However they are worded, all statements below give machine-learned estimates of the named method's results, not calculations or measurements. Some random noise has been added.

The value we adopt for the surrogate r2SCAN interfacial segregation energy (energy at the preferred interface site, taking the semiconductor interior as zero) of the Hf_i defect at the NbGe2/Si(110) interface (remark: an idealized interface) is about -2.6 eV.
Checked the surrogate r2SCAN relaxed interfacial work of separation for a layer of Cd(0001) on a substrate of lithium niobate-type LiTaO3(11-20) with 4.9e14 H atoms per square centimetre sandwiched between them (remark: not checked against measurements) and got 0.16 J/m2.
Method: surrogate HSE06; property: trap binding energy (last interstitial only, all species neutral, positive if trapped); structure: an extra C atom between lattice sites added to the vacancy-centred S2V cluster in Si; value: 2.4 eV.
This section concerns Ge on the Si sublattice sitting between the Mg film and the Si(110) surface (remark: an idealized interface), whose segregation energy in surrogate r2SCAN is about -0.31 eV.
For a pair of adjacent defects in Ge (Fd-3m) comprising one Fe atom in an interstitial position and substitutional Mg on the Ge site, surrogate HSE06 gives the binding energy (separated minus paired, all defects neutral) as 1.6 eV.
Note that the surrogate HSE06 pair binding strength (energy by which the neutral pair lies below its separate neutral constituents) for the 1NN complex of the Zn vacancy with one Na atom in place of a host Ga atom in crystalline InGaZnO4, with Ga and Zn ordered in rows is -0.5 eV.
Method: surrogate r2SCAN; property: work of separation (relaxed separated slabs minus the joined interface, per unit area, with the impurity on its preferred side); structure: Ru(0001) in contact with Fe2P-type Pd2Si(11-21) across an interface containing O at 1/2 monolayer coverage (remark: not checked against measurements); value: 1.41 J/m2.
Result for interstitial Nb paired with the Hf_i defect at nearest-neighbour distance in zinc-blende GaSb, surrogate HSE06 level, neutral binding energy (referenced to the two isolated neutral defects, positive if pairing is favoured): about 0.9 eV.
When a substitutional S atom at an interface site in the WB2/Si(111) stack (remark: an idealized interface) is treated with surrogate r2SCAN, the dopant segregation energy is about -2.6 eV.
